A fitted model's guesses:

Crystal; Theory; Valence band step from CsPbCl3 to WSe2 [eV]
P63/mmc WSe2(0001) on Pm-3m CsPbCl3(100); ML-r2SCAN+rVV10 with HSE06 band edges; -0.3